Estimates, from a fitted model

Each compound, then its ML-estimated formation enthalpy [eV/atom]
Pt7Ir (No. 71): 0.05
Mn0.4In3.6: -0.03
CsSe2: -0.8
Tb9Nb3PdSe2O26: -3.1
SO6 (Im-3m): -0.23
Cr2Pb: 0.21
Na3.55Li0.45H8N4: -0.35
dizirconium trioxide (Zr2O3): -3.4
TbOBr (R-3m): -3.3
Sm2Tc2S7: -1.4
Cd2SeBr8: -0.64
CaAl2Te4: -1.0
HoNaCl4: -2.4
praseodymium dititanate (Pr2Ti2O7): -3.6
SmAgF4: -3.2
Rb3MoN3: -0.46